Learned estimates of DFT results for materials that may not exist (not calculations)

1. tetragonal InAlP2 in P-4m2, Mg-for-In substitution: an ML model of the study of a defect (r2SCAN, against HSE06's band edges) (remark: further charges may be stable) mid-gap defect formation energy in the most favourable chemical-potential limit 0.27 eV
2. monoclinic C12H8Ag2FeN8 in C2/c, (001) facet, from the bulk band edges: ML-r2SCAN+rVV10 ionisation energy 5.16 eV